Estimates for ideal, clean interfaces

[ML-r2SCAN+rVV10] P6/mmm NbB2(10-11) on P6/mmm ScB2(10-11): W_sep = 5.62 J m⁻²
[ML-r2SCAN+rVV10] P4/mmm Sr2Nb5O9(001) on Pm-3m ScPt3(100): W_sep = 2.62 J m⁻²
[ML-r2SCAN+rVV10] Mo3B2(201)/WN(10-10): W_sep = 2.57 J m⁻²
[ML-r2SCAN+rVV10] Pd3Te2(010)/Cu2ZnSnS4(100) (remark: this method failed a lab check: work of separation): W_sep = 1.47 J m⁻²
[ML-r2SCAN+rVV10] Zn(0001)/CaZn2As2(10-11) (remark: this method failed a lab check: work of separation): W_sep = 0.71 J m⁻²
[ML-r2SCAN+rVV10] NiS(11-20)/CuMnAs(001): W_sep = 2.21 J m⁻²
[ML-r2SCAN+rVV10] SrZn2P2(10-11)/orthorhombic BaTiO3(100): W_sep = 1.23 J m⁻²
[ML-r2SCAN+rVV10] YIr2(100)/hexagonal NbN(10-11): W_sep = 3.64 J m⁻²
[ML-r2SCAN+rVV10] Pt3Ge(211)/Dy(0001): W_sep = 4.19 J m⁻²
[ML-r2SCAN+rVV10] Ta5Ge3(110)/cubic ZrO2(110) (remark: this method failed a lab check: work of separation): W_sep = 2.73 J m⁻²
[ML-r2SCAN+rVV10] P6/mmm SrPd5(11-21) on R-3m LiPb(11-20): W_sep = 2.09 J m⁻²
[ML-r2SCAN+rVV10] Zr5Al3C(10-10)/ThP(100): W_sep = 1.8 J m⁻²